Estimated by a model fitted to DFT

According to ML-predicted HSE, the boron-lithium pair (B_Hf–Li_Hf) in monoclinic HfO₂ (remark: shallow levels aren't counted) has a (+1/0) level relative to the valence band maximum of 0.69 eV.